## interface of ZnxCd1−xS (x = 0.125) with HgxMg1−xS (x = 0.6875), pseudomorphic on GaSb(001)
ML-HSE06 with spin–orbit coupling results
remark: this method failed a lab check
band offset CBM(second layer) − CBM(first layer): -0.56 eV

## In0.4375Al0.3125Ga0.25P/In0.5Al0.5P on InP(001)
ML-HSE06 with spin–orbit coupling results
remark: this method failed a lab check
band offset CBM(second layer) − CBM(first layer): -0.02 eV

## interface of GaAs1−xSbx (x = 0.5625) with GaAs, pseudomorphic on InP(001)
ML-HSE06 with spin–orbit coupling results
remark: this method failed a lab check
band offset CBM(second layer) − CBM(first layer): -0.27 eV

## ZnS0.125Te0.875/AlP on InAs(001)
ML-HSE06 with spin–orbit coupling results
remark: this method failed a lab check
band offset CBM(second layer) − CBM(first layer): -0.80 eV

## interface of InAs with AlxGa1−xSb (x = 0.375), pseudomorphic on In0.625Ga0.375As(001)
ML-HSE06 with spin–orbit coupling results
remark: this method failed a lab check
band offset CBM(second layer) − CBM(first layer): 1.15 eV

## interface of InxGa1−xAs (x = 0.75) with CdS1−xSex (x = 0.4375), pseudomorphic on InP(001)
ML-HSE06 with spin–orbit coupling results
remark: this method failed a lab check
band offset CBM(second layer) − CBM(first layer): 0.15 eV

## interface of AlxGa1−xN (x = 0.5625) with InxGa1−xN (x = 0.25), pseudomorphic on AlN(0001)
ML-HSE06 with spin–orbit coupling results
remark: this method failed a lab check
band offset CBM(second layer) − CBM(first layer): -1.40 eV

## interface of GaAs1−xPx (x = 0.125) with Al0.5625Ga0.4375As0.4375P0.5625, pseudomorphic on AlAs0.625Sb0.375(001)
ML-HSE06 with spin–orbit coupling results
remark: this method failed a lab check
band offset CBM(second layer) − CBM(first layer): 0.18 eV